# Neural-network predictions for possibly hypothetical materials (not calculations)

V_Cd in CdCO₃F [P2₁] was studied in ML-HSE06 (remark: further charges may be stable), where its acceptor level (0/-) above Ev equals 1.03 eV.